Surrogate-model predictions for materials that may not exist (not simulated directly)

Calculations on LaRhIr2B2 [Cmmm] with ML-DFT-r2SCAN yield a predicted band gap Eg of 0.00 eV.
With ML-DFT-r2SCAN, we obtain for Ti12Al9Zn3Fe2Mo2 [I4/mmm] a predicted band gap Eg of 0.00 eV.
With ML-DFT-r2SCAN, we obtain for TiV2PdN [P4/mmm] a predicted band gap Eg of 0.00 eV.
With ML-DFT-r2SCAN, we obtain for ZrTaN3 [No. 73] a predicted band gap Eg of 1.23 eV.
Calculations on Ba4Th12V4OsPt3 [No. 31] with ML-r2SCAN+rVV10 yield a predicted band gap Eg of 0.00 eV.
With ML-DFT-r2SCAN, we obtain for Ba2Li2Al3In2O11 [No. 1] a predicted band gap Eg of 0.81 eV.
Calculations on ErCoO3 perovskite with ML-r2SCAN+U (remark: 4f levels left out) yield a predicted band gap Eg of 1.93 eV.
Calculations on CH3CsN2O [P212121] with ML-r2SCAN+rVV10 yield a predicted band gap Eg of 4.94 eV.
With ML-DFT-r2SCAN, we obtain for Nd4Ni3Ag9As3S [No. 87] (remark: 4f levels left out) a predicted band gap Eg of 0.00 eV.
Calculations on AgC2N2H4S [P-1] with ML-r2SCAN+rVV10 yield a predicted band gap Eg of 3.36 eV.
With ML-DFT-r2SCAN, we obtain for La2AuAl2 [No. 12] a predicted band gap Eg of 0.00 eV.
With ML-r2SCAN+U+rVV10, we obtain for Mg3CdBr8 [R-3m] a predicted band gap Eg of 3.81 eV.
With ML-DFT-r2SCAN, we obtain for V7P12I7O48 [P-1] a predicted band gap Eg of 0.55 eV.
Calculations on CuTi3N3 [No. 160] with ML-DFT-r2SCAN yield a predicted band gap Eg of 0.00 eV.
With ML-r2SCAN+rVV10, we obtain for RuInBa2 [No. 31] a predicted band gap Eg of 0.00 eV.
Calculations on Sc2Ti2Al3Zn3Ru7 [No. 123] with ML-DFT-r2SCAN yield a predicted band gap Eg of 0.00 eV.
Calculations on As3Te2Se2 [No. 12] with ML-r2SCAN+rVV10 yield a predicted band gap Eg of 0.00 eV.
With ML-DFT-r2SCAN, we obtain for NaCd2V3O10 [P-1] a predicted band gap Eg of 3.13 eV.
With ML-DFT-r2SCAN, we obtain for Mg8TlNi5AgPd5 [No. 123] a predicted band gap Eg of 0.00 eV.
With ML-DFT-r2SCAN, we obtain for TiIr2Zn2Ga [No. 26] a predicted band gap Eg of 0.00 eV.
With ML-DFT-r2SCAN, we obtain for CaTi2O5 [No. 62] a predicted band gap Eg of 3.55 eV.
With ML-DFT-r2SCAN, we obtain for WSN4 [No. 19] a predicted band gap Eg of 1.37 eV.
With ML-DFT-r2SCAN, we obtain for RbTiCdAs2 [No. 119] a predicted band gap Eg of 0.00 eV.
Calculations on Y2AlSn2 [No. 71] with ML-DFT-r2SCAN yield a predicted band gap Eg of 0.00 eV.
Calculations on NpAu7 [No. 225] with ML-DFT-PBEsol yield a predicted band gap Eg of 0.00 eV.
Calculations on GeAl2O4 [No. 227] with ML-r2SCANh yield a predicted band gap Eg of 4.14 eV.
With ML-DFT-r2SCAN, we obtain for TiRuAg [No. 189] a predicted band gap Eg of 0.00 eV.
Calculations on InNbF6 [No. 225] with ML-r2SCAN+U yield a predicted band gap Eg of 3.22 eV.
With ML-DFT-r2SCAN, we obtain for Ca3Y4S8 [No. 166] a predicted band gap Eg of 0.00 eV.
Calculations on ScMn21ZnCo9 [No. 174] with ML-DFT-r2SCAN yield a predicted band gap Eg of 0.00 eV.
With ML-r2SCAN+rVV10, we obtain for PbSn(BO3)2 [No. 148] a predicted band gap Eg of 4.06 eV.
Calculations on In2TaS5 [No. 71] with ML-DFT-r2SCAN yield a predicted band gap Eg of 0.00 eV.